amorphous CuSiH (atomic ratio Cu:Si:H = 24:65:11, 2.402 g/cc) by ML-r2SCAN+rVV10 (remark: a learned potential made the glass) → Young modulus 112 GPa
amorphous GeSiSe (atomic ratio Ge:Si:Se = 11:25:64) by ML-r2SCAN with HSE06's shift (remark: a learned potential made the glass; this method failed a lab check) → predicted Tauc optical gap 2.05 eV
cubic GaLa₃O₆ in #206, oxygen vacancy hopping, ion charge: -2, path: the easiest by ML-HSE06 on a learned potential's paths → migration barrier E_m 0.64 eV
SrNi4Sn12 in Im-3, (100) surface by ML-DFT-r2SCAN → vacuum work function 4.09 eV
Sb2O2(SO4) in P21212 by ML-DFT-HSE06 → high-frequency dielectric constant 3.42
triclinic C₂₆H₃₄O₈ in #1 by ML-r2SCAN+rVV10 → predicted bandgap energy 3.40 eV
trigonal O₂RaZn in #152, (101̄0) surface plane, from the bulk band edges by ML-DFT-HSE06 → ionization energy 5.07 eV
bcc V(110) on a trigonal CaCd₂As₂(0001) substrate by ML-r2SCAN+rVV10 with HSE06 band edges (remark: this method failed a lab check) → electron barrier height 0.18 eV
orthorhombic NbRu₂Y₂ in #43 by ML-DFT-r2SCAN → bulk modulus B_0 116 GPa
orthorhombic AlAuS₂ in #67, (001) surface plane, from the bulk band edges by ML-r2SCAN+rVV10 → ionization energy 5.72 eV
film of crystalline HfAlC₂ on a-Al₂O₃ by ML-DFT-r2SCAN (remark: a learned potential made the glass; this method failed a lab check) → WF_eff 3.64 eV
Sc in hcp Co at 700 K by ML-DFT-r2SCAN → ΔG_seg (bulk → GB) -0.69 eV
monoclinic AgGaSr in #12 by ML-DFT-PBEsol → bulk modulus B_0 45.4 GPa
monoclinic Ag₁₀Ir₃Mn₇ in #10, (212) surface plane by ML-DFT-r2SCAN → vacuum work function 4.40 eV
monoclinic AlCrO₆Sm₂ in #14 by ML-r2SCAN+U → bulk modulus B_0 204 GPa
LaNi3 on diamond(110) by ML-r2SCAN with HSE06 band edges (remark: this method failed a lab check) → electron barrier height 4.09 eV